Output of a DFT surrogate for materials that may not exist (not simulated directly).

We ran ML-r2SCAN on crystalline MoTa on amorphous HfO2 (remark: a learned potential made the glass) and found that its unrelaxed W$_{sep}$ is 2.89 J/m².
When largely disordered Zr3Cr on amorphous ZrO2 is calculated with ML-r2SCAN (remark: a learned potential made the glass), the unrelaxed W$_{sep}$ is 4.37 J/m².
When a-ZrO$_{2}$ covered by crystalline MoAlN$_{2}$ is calculated with ML-r2SCAN (remark: a learned potential made the glass), the unrelaxed W$_{sep}$ is 2.81 J/m².
When a-Al$_{2}$O$_{3}$ covered by AuLa is calculated with ML-r2SCAN (remark: a learned potential made the glass), the unrelaxed W$_{sep}$ is 2.47 J/m².
When a-Al$_{2}$O$_{3}$ covered by Cu$_{3}$La, interfacial oxygen 4.5 nm⁻² is calculated with ML-r2SCAN (remark: a learned potential made the glass), the unrelaxed W$_{sep}$ is 2.68 J/m².
When Ir3Zr on amorphous SiO2 is calculated with ML-r2SCAN (remark: a learned potential made the glass), the unrelaxed W$_{sep}$ is 1.44 J/m².
When AgIn on amorphous HfO2 is calculated with ML-r2SCAN (remark: a learned potential made the glass), the unrelaxed W$_{sep}$ is 0.47 J/m².
We ran ML-r2SCAN on a-Al$_{2}$O$_{3}$ covered by crystalline VWN$_{2}$, interfacial oxygen 4.5 nm⁻² (remark: a learned potential made the glass) and found that its unrelaxed W$_{sep}$ is 3.02 J/m².
We ran ML-r2SCAN on Ca3Ir on amorphous ZrO2 with 4.5 O/nm² between them (remark: a learned potential made the glass) and found that its unrelaxed W$_{sep}$ is 3.28 J/m².
We ran ML-r2SCAN on BeTa on amorphous HfO2 (remark: a learned potential made the glass) and found that its unrelaxed W$_{sep}$ is 3.32 J/m².
We ran ML-r2SCAN on a-HfSiO$_{4}$ covered by SrCa (remark: a learned potential made the glass) and found that its unrelaxed W$_{sep}$ is 2.69 J/m².
We ran ML-r2SCAN on a-ZrO$_{2}$ covered by crystalline Ga$_{3}$Ir (remark: a learned potential made the glass) and found that its unrelaxed W$_{sep}$ is 1.10 J/m².
We ran ML-r2SCAN on crystalline Mo3VC4 on amorphous HfO2 (remark: a learned potential made the glass) and found that its unrelaxed W$_{sep}$ is 1.27 J/m².
We ran ML-r2SCAN on a-HfO$_{2}$ covered by ReRh (remark: a learned potential made the glass) and found that its unrelaxed W$_{sep}$ is 1.93 J/m².
We ran ML-r2SCAN on a-HfO$_{2}$ covered by Ga$_{3}$Cu (remark: a learned potential made the glass) and found that its unrelaxed W$_{sep}$ is 0.77 J/m².
We ran ML-r2SCAN on a-Al$_{2}$O$_{3}$ covered by Hf$_{3}$Ta (remark: a learned potential made the glass) and found that its unrelaxed W$_{sep}$ is 3.98 J/m².
When a-ZrO$_{2}$ covered by HfLu is calculated with ML-r2SCAN (remark: a learned potential made the glass), the unrelaxed W$_{sep}$ is 4.64 J/m².
We ran ML-r2SCAN on Ti3Ir on amorphous HfSiO4 with 7 O/nm² between them (remark: a learned potential made the glass) and found that its unrelaxed W$_{sep}$ is 2.40 J/m².
When a-ZrO$_{2}$ covered by W$_{3}$La is calculated with ML-r2SCAN (remark: a learned potential made the glass), the unrelaxed W$_{sep}$ is 3.01 J/m².
We ran ML-r2SCAN on a-Al$_{2}$O$_{3}$ covered by TiPb (remark: a learned potential made the glass) and found that its unrelaxed W$_{sep}$ is 0.59 J/m².
When a-ZrO$_{2}$ covered by Re$_{3}$Ti is calculated with ML-r2SCAN (remark: a learned potential made the glass), the unrelaxed W$_{sep}$ is 3.59 J/m².
We ran ML-r2SCAN on a-HfO$_{2}$ covered by crystalline Ir$_{3}$Os, interfacial oxygen 4.5 nm⁻² (remark: a learned potential made the glass) and found that its unrelaxed W$_{sep}$ is 1.78 J/m².
We ran ML-r2SCAN on a-HfO$_{2}$ covered by largely disordered Lu$_{3}$Nb (remark: a learned potential made the glass) and found that its unrelaxed W$_{sep}$ is 4.56 J/m².
We ran ML-r2SCAN on a-SiO$_{2}$ covered by crystalline HfNi (remark: a learned potential made the glass) and found that its unrelaxed W$_{sep}$ is 2.88 J/m².